Formula & Symmetry & System & Method & Remark & Result \\
\hline
Ba5Ca6Pu3Au2N8 & P1 & - & ML-r²SCAN+rVV10 & - & shear modulus 22.1 GPa \\
Gd16Mo15PoO48 & P-1, triclinic & - & ML-r²SCAN+U & - & bulk modulus 176 GPa \\
Ni3HfSi2O9 & P21/c, monoclinic & - & ML-DFT (r2SCAN) & without LO-TO splitting & maximum zone-center phonon frequency (no LO-TO splitting) 1040 1/cm \\
Ba2CuZn3Ge4 & P-4m2, tetragonal & - & ML-DFT (r2SCAN) & - & formation energy from the elements -0.39 eV/atom \\
melt-quenched amorphous Te-Se-Ge (45 at.% Se and 9 at.% Ge, balance Te) & - & - & ML-r²SCAN with HSE06's shift & a learned potential made the glass; this method failed a lab check & predicted E_Tauc 0.82 eV \\
melt-quenched amorphous C-Hf-B-H (33 at.% Hf, 24 at.% B and 10 at.% H, balance C, ρ = 2.698 g/cm³) & - & - & ML-r²SCAN+rVV10 & a learned potential made the glass & modulus of elasticity in tension 294 GPa \\
Sr2SbO & Cmcm & (110) surface & ML-DFT (r2SCAN) & - & work function 2.70 eV \\
RhGa3H6 & P1, triclinic & - & ML-DFT (r2SCAN) & - & predicted bandgap energy 1.45 eV \\
melt-quenched amorphous As-Nb-Al-Ge (41 at.% Nb, 8 at.% Al and 7 at.% Ge, balance As) & - & - & ML-DFT (r2SCAN) & a learned potential made the glass & static dielectric constant 18.0 \\
Y2Be2ZrO7 & P-421m, tetragonal & - & ML-DFT (r2SCAN) & - & optical permittivity ε_opt 3.89 \\
W & Pm-3n & dilute Ti solute & ML-DFT (r2SCAN) & - & solution energy relative to the elemental solute -0.39 eV \\
amorphous Nb87Si9Li4 oxide & - & - & ML-r²SCAN+rVV10 & a learned potential made the glass & ΔEf -2.84 eV/atom \\
melt-quenched amorphous SiYON (38.9 at.% Si, 2 at.% Y, 15.4 at.% O and 43.7 at.% N) & - & - & ML-r²SCAN+rVV10 & a learned potential made the glass & mass per unit volume 3.06 g/cm³ \\
tetragonal BaTiO3(100)/hexagonal MoTe2(0001) interface & - & - & ML-r²SCAN+rVV10 & this method failed a lab check & work per unit area to separate the interface into two free surfaces 0.50 J/m² \\
gallium in ruthenium at 500 K & - & - & ML-DFT (r2SCAN) & - & grain boundary segregation free energy -0.53 eV \\
Rb3InSe3 & C2/m, monoclinic & - & ML-r²SCAN+rVV10 & - & predicted bandgap energy 2.27 eV \\